- LaMgAlS4 [Imma]: ML-DFT-r2SCAN high-frequency dielectric constant 5.51
- Al0.6875Ga0.3125N/In0.3125Al0.25Ga0.4375N interface, coherently strained to (10−10)-oriented In0.14Al0.86N: ML-HSE06 + SOC (remark: this method failed a lab check) CBO (second layer relative to the first layer) -1.26 eV
- hexagonal Mo4Tl2O13 [P63], at a temperature of 300 K: ML-DFT-r2SCAN phonon thermal conductivity of the isotopically pure crystal 0.90 W m-1 K-1
- orthorhombic Al6AuRu5 [Immm]: ML-DFT-r2SCAN estimated band gap 0.00 eV